A fitted model's guesses for materials that may not exist (not first-principles results).

InP/In0.6875Al0.3125As0.9375Sb0.0625 heterostructure, coherently strained to (001)-oriented InAs | ML-HSE06 + spin-orbit coupling (remark: this method failed a lab check) | valence band offset ΔEv (positive if lower in In0.6875Al0.3125As0.9375Sb0.0625): -0.24 eV
Mn3AlB4 (space group #47), (011) surface plane | ML-r2SCAN meta-GGA | WF: 4.53 eV
TiNb2WO8 (space group C2/m), neutral O vacancy, O-rich | ML-r2SCAN meta-GGA | ΔEf: 5.58 eV
P-3m1 ZrTe2(0001) on Fm-3m PbSe(100) | ML-r2SCAN+rVV10 with HSE06 band edges (remark: this method failed a lab check) | barrier height ΦBn: 0.45 eV
AlP/MgSe on GaAs(001) | ML-HSE06 + spin-orbit coupling (remark: this method failed a lab check) | valence band offset ΔEv (positive if lower in MgSe): 0.98 eV
Sr8P3NO2 (space group #139) | ML-r2SCAN meta-GGA | electron band mass: 0.34 m₀
a-Hf0.86Al0.06Zr0.04Si0.04O1.13N0.56 | ML-r2SCAN+rVV10 (remark: a learned potential made the glass) | density: 9.23 g cm⁻³
BaAg2HfS4 (space group #23), (001) surface plane | ML-r2SCAN meta-GGA | ionization energy: 5.56 eV